Estimates, from a fitted model

Columns: ML-estimated band gap [eV]; ML-estimated volume per atom [Å^3]
Sc0.04In0.96AgSnS4 | 1.6, 22.2
Li2In2SnSe6 | 2.1, 26.5
CsLa0.92Y0.08GeS4 | 3.5, 28.3
Zr0.75Ti0.25S3 | 1.6, 20.1
Cs2SnAs1.4Sb0.6Se9 | 1.6, 32.0
Sr4InAgSe6 | 2.2, 27.4
Tl3Ga4O10 | 2.6, 12.06
Ca0.27Sr0.3Mg0.03Pb0.4MoO4 | 3.5, 14.23
BaTiS2.9Se0.1 | 0.32, 23.1
Ga1.98In0.02O3 | 4.9, 10.46
Cs3Sm(AsS4)2 | 2.4, 31.2
AlTlS2 | 2.7, 24.1
MnAlAsS | 1.9, 21.1
CdSn0.98Ge0.02As2 | 0.25, 27.7
Rb2AgCl3 | 4.5, 30.9
Cs2TiK2S4 | 3.0, 33.5
BiSnB0.1C0.9S4 | 1.7, 23.7
Zn3(AsS4)2 | 2.4, 22.1
CsPS3 | 3.0, 29.9
Sr2MnSi2S6O | 3.6, 22.5
Zn3SbPS3 | 1.4, 21.4
Ga7FeO12 (P-1, #2) | 3.5, 10.42
Li2Zn6O7 | 3.4, 11.33
Sr0.8Cu0.2PbO3 | 1.9, 14.35
AlAgGe3Te8 | 0.74, 30.7
Si0.02Sn0.98Te | 0.24, 31.6
MgNi2Hg3As3O12 | 2.8, 13.14
Y(AgTe)3 | 0.63, 26.8
F3O4SbSr3 | 4.7, 14.81
Nb2PtS7 | 1.0, 19.37
InP0.8Sb0.2 | 0.9, 27.0
GdMg2Cu4ClO7 | 1.6, 12.72